Formula, Symmetry, Theory, Remark, Result
Ca3La12Al7CrSn15, Imm2, ML-r2SCAN meta-GGA, -, heat of formation -0.7 eV per atom
Nd₂S₃ (100) [Pnma] covered by LaGaO₃ (100) [Pnma], -, ML-r²SCAN+rVV10 with HSE06 band edges, 4f levels left out, VBO (LaGaO₃ relative to Nd₂S₃) -2.0 eV
AlIn₇P₈S₃₂, "I4̄, No. 82", ML-DD-r²SCANH with spin-orbit coupling, -, predicted band-gap energy 3.8 eV
Ca2Pd3Al9, C2/c, ML-r2SCAN meta-GGA, -, plasma frequency ωp 3.0 eV